A fitted model's guesses for possibly hypothetical materials.

ML-r2SCAN predicts that Ba3SiS5 (No. 62) has a static dielectric constant of 13.0.